Surrogate-model predictions for real and hypothetical materials.

## c-BN (001)–VIr interface
ML-r2SCAN with HSE06 band edges results
remark: this method failed a lab check
n-type Schottky barrier height: 3.39 eV

## 3C-SiC (001)–FeB$_{4}$ interface
ML-r2SCAN with HSE06 band edges results
remark: this method failed a lab check
n-type Schottky barrier height: 0.45 eV